CaReO4Cl (space group P3m1)
functional: ML-r2SCAN + SOC
valence spin splitting: 0.0 meV

C8H18N3OP (space group P-1, No. 2)
functional: ML-r2SCAN + SOC
valence spin splitting: 0.0 meV

KBa7NaPb16Cl48 (space group P-31m, No. 162)
functional: ML-r2SCAN + SOC
valence spin splitting: 0.0 meV

Fe2GeI2 (space group R-3m)
functional: ML-r2SCAN + SOC
valence spin splitting: 0.0 meV

C10H15PbNO9P2 (space group P-1)
functional: ML-r2SCAN + SOC
valence spin splitting: 0.0 meV

Y3Cd10CuTe13S2 (space group Pbam, No. 55)
functional: ML-r2SCAN + SOC
valence spin splitting: 0.0 meV

Sr4Pt2O7 (space group P21/c)
functional: ML-r2SCAN + SOC
valence spin splitting: 0.0 meV

CaCd4TcTeS6 (space group C2/c, No. 15)
functional: ML-r2SCAN + SOC
valence spin splitting: 0.0 meV

BaHg9S6F8 (space group I213, No. 199)
functional: ML-r2SCAN + SOC
valence spin splitting: 12.1 meV

HfThS4 (space group C2/m, No. 12)
functional: ML-r2SCAN + SOC
valence spin splitting: 0.0 meV

Bi(OH)2Br (space group P21/m, No. 11)
functional: ML-r2SCAN + SOC
valence spin splitting: 0.0 meV

RaHfS3 (space group Pm-3m, No. 221)
functional: ML-r2SCAN + SOC
valence spin splitting: 0.0 meV

Ca2CuAsO (space group P21/m)
functional: ML-r2SCAN + SOC
valence spin splitting: 0.0 meV

C4H4AgF4N2NbO (space group Cmce)
functional: ML-r2SCAN + SOC
valence spin splitting: 0.0 meV

La2Co2P2PdO11 (space group C2/c, No. 15)
functional: ML-r2SCAN + SOC
valence spin splitting: 0.0 meV

Zr(NH3)Br4 (space group P-1, No. 2)
functional: ML-r2SCAN + SOC
valence spin splitting: 0.0 meV

YCuSnOSe2 (space group Cmcm)
functional: ML-r2SCAN + SOC
valence spin splitting: 0.0 meV

BiSb3Te3Se3 (space group Cm, No. 8)
functional: ML-r2SCAN + SOC
valence spin splitting: 73.2 meV

C26H34N2O4S4 (space group P-1, No. 2)
functional: ML-r2SCAN + SOC
valence spin splitting: 0.0 meV

RbSrLi7I11 (space group Pnma)
functional: ML-r2SCAN + SOC
valence spin splitting: 0.0 meV

KNa2VO4 (space group I-42m)
functional: ML-r2SCAN + SOC
valence spin splitting: 0.0 meV

GeTa2O6 (space group Cc, No. 9)
functional: ML-r2SCAN + SOC
valence spin splitting: 2.6 meV

Rb3PO3S (space group R3c, No. 161)
functional: ML-r2SCAN + SOC
valence spin splitting: 0.0 meV

RbKSnSe3 (space group P-1, No. 2)
functional: ML-r2SCAN + SOC
valence spin splitting: 0.0 meV